Machine-learning estimates, not calculations

compound	theory	remark	W_sep [J/m2]
Pm-3m NbO(100)/P-1 Nb2Se9(001)	ML-estimated r2SCAN+rVV10	this method failed a lab check: work of separation	2.7
P-4m2 Si3Ge(112) [diamond structure (110)]/C2/m AlNbO4(20-1)	ML-estimated r2SCAN+rVV10	-	0.8